Machine-learning estimates, not calculations

crystal	symmetry	system	theory	remark	result
monoclinic hafnium(IV) oxide	P2₁/c	P_O–Nb_Hf pair	surrogate HSE06	shallow levels aren't counted	(8+/6+) thermodynamic transition level above the valence band edge 1 eV
zinc-blende carborundum	-	Liᵢ–Be_Si pair	surrogate HSE06	-	E_bind for neutral defects (energy released on pairing) 2.98 eV